crystal; space group; functional; remark; highest-frequency Γ mode without LO–TO splitting [cm^-1]
MgO₅Te₂; P3₁, no. 144; ML-r²SCAN; without LO-TO splitting; 803
LiNO2; Cm; ML-r²SCAN; without LO-TO splitting; 1493